Predictions of a model fitted to DFT for possibly hypothetical materials (not calculations).

When platinum tetrafluoride (space group C2) is calculated with ML-r²SCAN+rVV10 shifted to the HSE06 gap, the threshold energy for direct absorption of 1 per micrometer is 3.4 eV.
We ran ML-r²SCAN on La(SO4)Cl (space group P21/c) and found that its total infrared absorption intensity is 5266 km/mol.
When ScCo6Al4Pt2 (space group P6/mmm) is calculated with ML-r²SCAN, the bulk modulus is 170 GPa.
We ran ML-r²SCAN+rVV10 with HSE06 band edges on the tellurium vacancy in chalcopyrite lithium aluminum telluride (under the most favorable growth conditions for the defect) (remark: further charges may be stable) and found that its defect formation energy at the valence band maximum (q = +2) is 0.2 eV.
When Co2Pd5PbSeTe (space group I4mm) is calculated with ML-r²SCAN, the largest atomic magnetic moment is 2.0 μB.
We ran ML-r²SCAN on Sn4Cu3S5 (space group P63/mmc) and found that its ρ is 5.3 g/cm^3.
When a phosphorus dopant on an oxygen site in KUVO6 (space group P21/c) is calculated with ML-r²SCAN, against HSE06's band edges, the energy separation between the deepest defect level and the nearest band edge is 1.6 eV.
When Ca3Mn12O29(BO3) (space group P1) is calculated with ML-HSE, the ρ is 4.0 g/cm^3.
We ran ML-r²SCAN on Re6PtSn (space group Pm-3) and found that its spin polarization P of the electric current is 7 %.
We ran ML-r²SCAN on ordered CaLa2Mn2Fe2Si1.5Ge1.5 (space group P4/mmm) and found that its average interband ε₂ between 800 and 2500 nm is 26.
We ran ML-r²SCAN+U on Sr8Fe2Ru2Se13 (space group C2/m) and found that its vibrational Helmholtz energy A_vib at 1000 K is -460 meV/atom.
When Pd8Mn2Ag (space group C2/m) is calculated with ML-r²SCAN, the reflectivity (450 nm) is 58 %.
We ran ML-DD-r²SCANH with spin-orbit coupling on K2NpSnSe2S2 (space group P31) and found that its DD-r2SCANH minimum direct gap minus fundamental gap is 0.05 eV.
When C10H3Cl6NO (space group P21) is calculated with ML-r²SCAN+SOC, the spin splitting of the valence band is 0.1 meV.
We ran ML-r²SCAN on gallium tantalate (space group I41/amd) and found that its binding energy E_pol of a hole polaron is 298 meV.
When RbAcTe4 (space group P4/nbm) is calculated with ML-r²SCAN+rVV10, the effective hole mass along the crystallographic c axis is 7 m0.